## TiMnFe2 (P4/mmm)
ML-r²SCAN results
Drude plasma frequency: 4.16 eV

## glassy Ga2O3-In2O3-K2O (molar ratio 38:38:24)
ML-r2SCAN+rVV10 results
remark: a learned potential made the glass
density (d): 5.24 g cm⁻³

## ZnOsF8 (P4/nmm)
ML-HSE results
predicted energy gap: 2.66 eV

## La2CoGeO6 (P2_1/c)
ML-HSE results
electronic contribution to the dielectric constant: 4.42

## CsMg2FeCo3 (P6_3/mmc), (10-10) surface plane
ML-r²SCAN results
E_surf: 0.39 J/m2

## ScSb on an a-SiO2 substrate
ML-r²SCAN results
remark: a learned potential made the glass
unrelaxed work of separation: 0.87 J/m2

## CaPtF6(01-12) covered by YPt3(111)
ML-r2SCAN+rVV10 with HSE06 band edges results
remark: this method failed a lab check
Schottky barrier height for electrons: 1.03 eV

## glassy La2O3-HfO2-ZrO2 (molar ratio 48.1:37:14.8)
ML-r2SCAN+rVV10 results
remark: a learned potential made the glass
per-atom formation energy: -3.74 eV/atom